None of the values below was calculated or measured; each is a machine-learned estimate of what the named method would yield. Some random noise has been added.

Method: surrogate r2SCAN; property: bulk-to-interface transfer energy (dopant energy at the best interface site minus that in the semiconductor); structure: C occupying one Ge site at the interface of Ti2Ga3 on Ge(111) (remark: an idealized interface); value: about -1.36 eV.
The surrogate r2SCAN segregation energy (final minus initial energy as the dopant leaves the semiconductor interior for the best interface site) for the Al interstitial where amorphous Y2O3 meets SiGe(001) (remark: an idealized interface; a learned potential made the glass) is -3.6 eV.
We report the surrogate r2SCAN segregation energy (energy change on moving the dopant from inside the semiconductor to its most stable interface site) for an extra N atom between lattice sites at the interface that Si(111) forms with RhSn2 (relaxed from COD 1523795) (remark: an idealized interface) as about -1.83 eV.
Entry for an extra Ni atom between lattice sites at the Gd3Si5/Si(110) interface (remark: an idealized interface): surrogate r2SCAN segregation energy (minimum dopant energy over interface sites minus its energy within the semiconductor) = -2.16 eV.
With surrogate r2SCAN, the interface segregation energy (lowest-energy interface site minus semiconductor bulk site) for the amorphous Ga0.7La0.3O1.5/Si(001) interface with one W atom in an interstitial position (remark: an idealized interface; a learned potential made the glass) is 0.26 eV.
In the surrogate r2SCAN description of the Pt3In/Si(110) interface with a single Sc interstitial (remark: an idealized interface), the dopant segregation energy (best interface site relative to the semiconductor interior, negative if the interface is preferred) is -2.48 eV.
Note on the RhGa/Si(001) interface with an extra Pt atom between lattice sites (remark: an idealized interface): minimum segregation energy (interface minus semiconductor interior, at the most favourable site) with surrogate r2SCAN is -2.3 eV.
Method: surrogate r2SCAN; property: segregation energy (dopant energy at the best interface site minus that inside the semiconductor); structure: an extra Ta atom between lattice sites at an interface site in the NbGe2/Si(111) stack (remark: an idealized interface); value: -1.80 eV.
The surrogate r2SCAN data give the bulk-to-interface segregation energy for the Mo_i defect in the interfacial region of ZrSi/Si(110) (remark: an idealized interface) as -2.6 eV.
We report the surrogate r2SCAN best-site segregation energy (interface minus semiconductor interior) for a substitutional Zn atom at an interface site in the amorphous Ti0.6Zn0.4O1.6/SiGe(001) stack (remark: an idealized interface; a learned potential made the glass) as -0.01 eV.
Surrogate r2SCAN puts the interfacial segregation energy (energy at the preferred interface site, taking the semiconductor interior as zero) for the N interstitial located at the SiGe(110)/Sc boundary (remark: an idealized interface) at about -2.4 eV.
For reference, the surrogate r2SCAN segregation energy (energy change on moving the dopant from inside the semiconductor to its most stable interface site) for the C_i defect at the interface of Ga on Si(001) (remark: an idealized interface) is -1.50 eV.
